Estimates, from a fitted model

For each compound: ML-estimated band-gap energy [electronvolts]; ML-estimated formation enthalpy [eV/atom]; ML-estimated Debye characteristic temperature [kelvin]; ML-estimated melting temperature T_m [K]; ML-estimated volume per atom [Å³/atom]
CsZnP: 1.61 -0.54 243 1200 28.6
Ba2CdSb4Se9: 1.26 -0.8 176 980 29.1
Al4Si2S3O7: 5.65 -2.7 592 1700 14.45
MgGeP2: 2.08 -0.41 400 1300 21.9
Sr5CuMo3O12: 0.89 -2.6 438 1700 13.41
SrMgMo3W3Se14: 0.80 -0.78 238 1500 21.6
Ge0.25Ti0.75O2: 3.16 -2.9 668 1800 10.58
Cs1.96Rb0.04TeI6: 1.51 -0.9 105 840 44.4
B2MnO4: 5.53 -2.6 759 1600 8.98
Rb3Ta2GeSe11: 1.56 -0.9 151 990 29.4
I-4 BeGa2Se4: 3.00 -0.8 292 1400 22.1
Cmcm ScPtS2.4O0.6: 1.14 -1.4 274 1400 17.83
NbBi3O7: 2.70 -1.8 293 1400 14.65
HoMg3H9: 3.56 -0.36 566 1100 9.62
Mg2Ni3Te2Se3: 0.51 -0.62 234 1200 19.91
Hf0.18Mo0.82S0.13Se1.87: 1.04 -0.8 251 1500 20.4